## GeTa2O7 (#14)
ML-r²SCAN+U results
isochoric specific heat at 298 K: 0.334 J/(g K)

## Cs2Rb4Y3Tl3Br18 (#160)
ML-r²SCAN+rVV10 results
distance to the next conduction band: 0.05 eV

## NaRa4B3N6 (#2)
ML-r2SCAN results
hole density of states mass: 3.87 m_e

## C14H12SAlN2O4 (#15)
ML-r²SCAN+rVV10 shifted to the HSE06 gap results
onset of direct absorption at 1 per μm: 2.89 eV

## Ti10Cr6O (#162)
ML-r2SCAN results
volume: 14.7 Å³ per atom

## Sb3GaO6 (#36)
ML-r2SCAN results
electron mass (along c): 1.29 m_e

## InGeBiSbS5 (P-3m1)
ML-rev-vdW-DF2 results
states at Fermi level: 0.122 per eV per atom

## TlFe2Sn2PBr14 (#99)
ML-r²SCAN+U+rVV10 shifted to the HSE06 gap results
refractive index at 589 nm (across c): 2.36

## AgCd2GaS4 (010) contacted by HfIr3 (111)
ML-r²SCAN+rVV10 with HSE06 band edges results
remark: this method failed a lab check
hole barrier: 1.71 eV

## Sr2CaWO6 (#225)
ML-r2SCAN results
Poisson ratio: 0.303

## ZrBi2 (#141)
ML-r2SCAN results
permittivity at 633 nm (ε1): 6.7

## IrPO3 (#12)
ML-r²SCAN+rVV10 results
vibrational free energy (600 K): -8 meV/atom